# Surrogate-model predictions for materials that may not exist

Task: estimate the ML-r²SCAN with HSE06 band edges result for the boron phosphide (001)/TiGa3 interface (remark: this method failed a lab check).
Answer: Schottky barrier to the conduction band 0.98 eV

Task: estimate the ML-DFT-r2SCAN result for Ti in Ni at 500 K.
Answer: free energy of grain boundary segregation -0.41 eV

Q: What does ML-r²SCAN+rVV10 with HSE06 band edges give for calcium oxide (100) grown on platinum dioxide (010)?
A: The hole barrier from the film into the substrate is 0.51 eV.

Q: What does ML-DFT-r2SCAN give for the TaSi3/alumina interface (remark: a learned potential made the glass; this method failed a lab check)?
A: The effective work function of the metal on the dielectric is 4.16 eV.